At the ML model of a dielectric-dependent hybrid + spin-orbit coupling level, the interface of SrTiO3 with Sr0.5Ca0.5Sn0.25Ti0.75O3, (001) orientation, at the in-plane lattice constant of SrTiO3 (remark: this method failed a lab check) shows a ΔE_c (Sr0.5Ca0.5Sn0.25Ti0.75O3 relative to SrTiO3) of 0.13 eV.